Neural-network predictions for possibly hypothetical materials:

According to ML-DFT-r2SCAN, IrLaMg4 (space group P3221, #154) has a volume-normalised absorption cross-section of a small spherical particle in water over 400–700 nm of 21.7 μm²/μm³.
According to ML-r²SCAN+rVV10, Au2RhSSe3Si (space group P1, #1) (at 300 K) has a cutoff frequency for 50% of the phonon heat transport of 27.4 cm-1.
According to ML-DFT-r2SCAN, Br4C2NbO5Rb3 (space group P1, #1) (at 300 K) has an isochoric heat capacity per unit volume of 1.29 MJ/(m³ K).
At the ML-DFT-r2SCAN level, BaCd2InSn (space group Pmmn, #59) shows an imaginary part of the interband dielectric function at 0.75 eV of 27.1.
According to ML-HSE06 + spin-orbit coupling, the In0.6875Al0.3125As0.3125P0.6875/GaSb0.5625P0.4375 heterojunction on In0.375Ga0.625As(110) has a predicted band gap Eg of In0.6875Al0.3125As0.3125P0.6875 of 1.71 eV.
According to ML-DFT-r2SCAN, Nb12Pd4Ta2Zn3 (space group P4/n, #85) has a D_calc of 9.8 g/cm3.
According to ML-r²SCAN+U, BaNaO6PSn (space group F-43m, #216) has a predicted slope of Eg versus the natural logarithm of volume of -10.16 eV.
At the ML-r²SCAN+rVV10 shifted to the HSE06 gap level, BaCe2S4 (space group Fd-3m, #227) shows a νd of 18.2.